GaN (101̄0)–HfSn interface; ML-r2SCAN with HSE06 band edges (remark: this method failed a lab check); barrier height ΦBn: 0.50 eV
I-42m Cu2CdSnTe4(101) on F-43m BeTe(110); ML-r2SCAN+rVV10 with HSE06 band edges; valence band offset (Cu₂CdSnTe₄ relative to BeTe): 0.44 eV
MnCoPdSi in I4̄m2; ML-DFT (r2SCAN); formation enthalpy: -0.38 eV/atom
β-Ga₂O₃ (001)–In interface; ML-DFT (r2SCAN); areal energy density of the interface: 0.92 J/m^2
BeSnB2Pb4S9 in P-1; ML-r2SCAN, quasi-harmonic to first order; average linear CTE at 300 K (r2SCAN): 17.5 ppm/K
ScIn15N16 in I-43m; ML-r2SCAN+rVV10; estimated band-gap energy: 0.26 eV
Ga₇Te₁₀ in R32; ML-r2SCAN+rVV10, without spin-orbit coupling, over all directions; me*: 1.16 m₀
single-layer GaTe on an As (0001) electrode; ML-r2SCAN+rVV10 with HSE06 band edges (remark: this method failed a lab check); barrier height ΦBn: 0.68 eV
RbMnNpO₆ in P312; ML-HSE06, on the structure from r2SCAN; clamped-ion dielectric permittivity ε(∞): 3.89
amorphous silicon yttrium oxynitride (Si₀.₇₃Y₀.₂₇O₁.₆₂₄N₀.₁₆₁); ML-DFT (r2SCAN) (remark: a learned potential made the glass); energy of formation (E_form): -2.95 eV/atom
bilayer of MoPdSO₆; ML-r2SCAN+rVV10 (remark: this method failed a lab check); work of separation: 0.391 J/m^2
Sr₂HfS₄ in I4/mmm; ML-HSE06 with spin-orbit coupling where it matters, over all directions; me*: 0.29 m₀
Be5Te3Se2 in I-4m2, F on Te's site; ML-r2SCAN with HSE06 band edges (remark: further charges may be stable); (0/-1) defect level above the top of the valence band: 2.01 eV
CsRb₂Ge₃Pt₃ in P6₃/mmc; ML-DFT (r2SCAN); resistivity ρ at 300 K: 37.0 uOhm cm
BiYTe₃ in P4̄m2; ML-r2SCAN+rVV10 (remark: without LO-TO splitting); highest-frequency Γ mode without LO–TO splitting: 162 cm-1
RaSrBa₄O₈ in Cmmm, temperature: 300; ML-DFT (r2SCAN); average LTC at 300 K excluding isotope scattering, from r2SCAN Boltzmann transport calculations: 1.59 W m-1 K-1
Ga₃AsS₃ in Pmm2; ML-r2SCAN+rVV10; estimated band-gap energy: 1.35 eV
Ti2ReIr2Si2 in R3m; ML-DFT (r2SCAN); bulk modulus B: 243 GPa
a-Al₀.₉Ba₀.₁O₁.₀₅N₀.₂₆/4H-SiC; ML-r2SCAN with hybrid band edges (remark: a learned potential made the glass; this method failed a lab check); electron tunneling barrier: 0.74 eV
C2/c LiTa3O8(110) on Im-3m W(100); ML-r2SCAN+rVV10 (remark: this method failed a lab check); work of separation: 2.39 J/m^2
junction between KTaO₃ and LaScO₃, pseudomorphic on KTa₀.₇₅Sb₀.₂₅O₃(001); an ML model of a dielectric-dependent hybrid+SOC (remark: this method failed a lab check); conduction band offset (LaScO₃ relative to KTaO₃): 2.57 eV
amorphous Sr₀.₄₇Al₀.₃₁Si₀.₂₂O₁.₃₈; an ML model of a learned potential; density ρ: 3.60 g/cm^3
β-Al0.5In0.5GaO3/β-Al1.5Ga0.5O3 on β-Al0.75Ga1.25O3(001); an ML model of a dielectric-dependent hybrid+SOC (remark: this method failed a lab check); conduction band offset (β-Al₁.₅Ga₀.₅O₃ relative to β-Al₀.₅In₀.₅GaO₃): 1.45 eV
Sc₆Si in C2/c; ML-DFT (r2SCAN); estimated band-gap energy: 0.00 eV